Estimates from a network trained on simulations for known or invented materials (not first-principles results):

We ran ML-r²SCAN+rVV10 on cubic NdCd (100)/orthorhombic Si<sub>2</sub>CN<sub>4</sub> (100) and found that its interface dipole is -1.22 eV.
We ran ML-r²SCAN+rVV10 on orthorhombic TiGe<sub>2</sub> (111)/monoclinic VS<sub>4</sub> (11-1) and found that its interface dipole is -0.07 eV.
When cubic AgCl (110)/trigonal MgBe<sub>2</sub>N<sub>2</sub> (10-11) is calculated with ML-r²SCAN+rVV10, the interface dipole is 1.19 eV.
We ran ML-r²SCAN+rVV10 on cubic AlP (110)/orthorhombic ZnAs (010) and found that its interface dipole is 0.20 eV.
When P4/nmm TaMoN(001) on F-43m InP(110) is calculated with ML-r²SCAN+rVV10, the interface dipole is -1.95 eV.
When tetragonal MgF<sub>2</sub> (110)/orthorhombic CaTiO<sub>3</sub> (010) is calculated with ML-r²SCAN+rVV10, the interface dipole is 1.26 eV.
We ran ML-r²SCAN+rVV10 on cubic Pb (100)/rhombohedral InSe (0001) and found that its interface dipole is -0.40 eV.
When orthorhombic V<sub>2</sub>C (110)/tetragonal CuGaS<sub>2</sub> (110), coincidence cell 2 is calculated with ML-r²SCAN+rVV10, the interface dipole is -1.19 eV.
We ran ML-r²SCAN+rVV10 on rhombohedral TeO<sub>3</sub> (01-12)/hexagonal TlInS<sub>2</sub> (0001) and found that its interface dipole is 3.76 eV.
We ran ML-r²SCAN+rVV10 on rhombohedral Bi<sub>2</sub>GeTe<sub>4</sub> (0001)/rhombohedral Al<sub>2</sub>O<sub>3</sub> (01-12) and found that its interface dipole is -0.22 eV.
We ran ML-r²SCAN+rVV10 on Fd-3m HfMo2(110) on P21 AsS2(100) and found that its interface dipole is -1.06 eV.
We ran ML-r²SCAN+rVV10 on tetragonal RuIn<sub>3</sub> (001)/tetragonal CaHI (001) and found that its interface dipole is 0.43 eV.
When rhombohedral Ca<sub>2</sub>PI (10-14)/orthorhombic RuSb<sub>2</sub> (101) is calculated with ML-r²SCAN+rVV10, the interface dipole is -1.33 eV.
When orthorhombic YCuS<sub>2</sub> (100)/rhombohedral CdCl<sub>2</sub> (0001) is calculated with ML-r²SCAN+rVV10, the interface dipole is 0.35 eV.
When hexagonal CdBr<sub>2</sub> (0001) [4H polytype]/hexagonal WSe<sub>2</sub> (0001) is calculated with ML-r²SCAN+rVV10, the interface dipole is -0.05 eV.
We ran ML-r²SCAN+rVV10 on rhombohedral Y<sub>2</sub>C (0001)/rhombohedral LiRhO<sub>2</sub> (10-14) and found that its interface dipole is 0.19 eV.
We ran ML-r²SCAN+rVV10 on tetragonal BaTiO<sub>3</sub> (100)/rhombohedral NaTmS<sub>2</sub> (10-14) and found that its interface dipole is -0.17 eV.
When tetragonal CaMoO<sub>4</sub> (001)/cubic TlBr (100) is calculated with ML-r²SCAN+rVV10, the interface dipole is 0.25 eV.
We ran ML-r²SCAN+rVV10 on orthorhombic CaNb<sub>2</sub>O<sub>6</sub> (110)/tetragonal AgAlTe<sub>2</sub> (110) and found that its interface dipole is -0.91 eV.
When orthorhombic Bi<sub>2</sub>Al<sub>4</sub>O<sub>9</sub> (010)/monoclinic TiS<sub>3</sub> (10-1), coincidence cell 2 is calculated with ML-r²SCAN+rVV10, the interface dipole is -0.22 eV.
When monoclinic Ir<sub>4</sub>Si<sub>5</sub> (100)/cubic ScF<sub>3</sub> (110) is calculated with ML-r²SCAN+rVV10, the interface dipole is -1.54 eV.
We ran ML-r²SCAN+rVV10 on tetragonal SnO (001)/cubic GaAs (110) and found that its interface dipole is -0.70 eV.
When tetragonal ScVO<sub>4</sub> (101)/orthorhombic LiC (101), coincidence cell 2 is calculated with ML-r²SCAN+rVV10, the interface dipole is 0.30 eV.
We ran ML-r²SCAN+rVV10 on tetragonal Pt<sub>2</sub>Si (100)/tetragonal AgLaOS (001) and found that its interface dipole is 1.05 eV.